| Compound | Symmetry | Method | Young modulus [GPa] |
|---|---|---|---|
| monoclinic Ba3BiO6 | P21/c, #14 | ML-r²SCAN+rVV10 | 72 |
| Bi2Ge2O7 | P41212 | ML-r²SCAN | 102 |
| cubic La2NiZn2 | Fm-3m, #225 | ML-r²SCAN | 53 |
| triclinic C6H20CoS2O12 | P-1, #2 | ML-r²SCAN+U+rVV10 | 30 |